Surrogate-model predictions

Na(110) with a PdCoO2(01-12) overlayer by ML-predicted r²SCAN+rVV10 -> work of separation W_sep 1.6 J/m^2
CaZnF4(001) with a CaCO3(10-14) overlayer by ML-predicted r²SCAN+rVV10 -> work of separation W_sep 0.9 J/m^2
BeTe(100) with a Ca2ZnN2(001) overlayer by ML-predicted r²SCAN+rVV10 -> work of separation W_sep 1.6 J/m^2
I41/a SrMoO4(001) on P21/m HfSe3(001) by ML-predicted r²SCAN+rVV10 -> work of separation W_sep 0.3 J/m^2
Fd-3m NdMg2(100) on I41/amd HfSiO4(110) by ML-predicted r²SCAN+rVV10 (remark: this method failed a lab check: work of separation) -> work of separation W_sep 1.3 J/m^2
lithium metasilicate-structured Li2SiO3(100)/Pb(111) interface by ML-predicted r²SCAN+rVV10 (remark: this method failed a lab check: a work of adhesion's change between two substrates) -> work of separation W_sep 0.3 J/m^2
ErSb(100) with a TbAs(100) overlayer by ML-predicted r²SCAN+rVV10 -> work of separation W_sep 1 J/m^2
Fm-3m Ag(100) on I4/mmm HfH2(112) by ML-predicted r²SCAN+rVV10 -> work of separation W_sep 1.9 J/m^2
BaS(100) with a MgPd(110) overlayer by ML-predicted r²SCAN+rVV10 (remark: this method failed a lab check: work of separation) -> work of separation W_sep 1 J/m^2
PbTe(100) with a HfRu(100) overlayer by ML-predicted r²SCAN+rVV10 (remark: this method failed a lab check: work of separation) -> work of separation W_sep 2.5 J/m^2
NbRuSb(110) with a KDyS2(10-14) overlayer by ML-predicted r²SCAN+rVV10 -> work of separation W_sep 1 J/m^2
HfGe2(021) with a tetragonal MoO2(100) overlayer by ML-predicted r²SCAN+rVV10 -> work of separation W_sep 1.2 J/m^2
CuAl2-structured Ta2B(101)/Ca(001) interface by ML-predicted r²SCAN+rVV10 (remark: this method has passed no lab check, and failed one on pairs that react) -> work of separation W_sep 2.4 J/m^2
Pd2Ge(11-21) with a TaRu(101) overlayer by ML-predicted r²SCAN+rVV10 -> work of separation W_sep 3.6 J/m^2
AlSb(110) with a ZrMo2(110) overlayer by ML-predicted r²SCAN+rVV10 (remark: this method failed a lab check: work of separation) -> work of separation W_sep 2.8 J/m^2
Ba3As2O8(01-12) with a HoS(100) overlayer by ML-predicted r²SCAN+rVV10 (remark: this method failed a lab check: work of separation) -> work of separation W_sep 1 J/m^2
TmIn3(100) with a TaAs(103) overlayer by ML-predicted r²SCAN+rVV10 -> work of separation W_sep 1.8 J/m^2
ZrRu(110) with a Nb2GaC(10-10) overlayer by ML-predicted r²SCAN+rVV10 -> work of separation W_sep 3.3 J/m^2
CuAu(101) on Y-ended YB2(11−21) (aluminium diboride structure) by ML-predicted r²SCAN+rVV10 (remark: this method has passed no lab check, and failed one on pairs that react) -> work of separation W_sep 2.5 J/m^2
Pm(0001) with a Rh(110) overlayer by ML-predicted r²SCAN+rVV10 -> work of separation W_sep 4.5 J/m^2
Si-terminated A15-structured V3Si(111)/Zn(0001) interface by ML-predicted r²SCAN+rVV10 (remark: this method has passed no lab check, and failed one on pairs that react) -> work of separation W_sep 2.5 J/m^2
AgAuF4(110) with a MgSiAs2(110) overlayer by ML-predicted r²SCAN+rVV10 -> work of separation W_sep 1.2 J/m^2
CdF2(111) with a GaAs(111)B overlayer by ML-predicted r²SCAN+rVV10 -> work of separation W_sep 0.7 J/m^2
I4/mmm TaNi2(001) on R-3m RbLaSe2(0001) by ML-predicted r²SCAN+rVV10 (remark: this method failed a lab check: work of separation) -> work of separation W_sep 0.3 J/m^2